Machine-learning estimates, not calculations

At the ML-r2SCAN+rVV10 level, a C2/m TaSb2(001)/I41md NbP(101) stack shows a work of separation of 2.98 J/m2.

At the ML-r2SCAN+rVV10 level, a P21/m Pt6Si5(001)/Imma MgB7(001) stack (remark: this method failed a lab check: work of separation) shows a work of separation of 3.39 J/m2.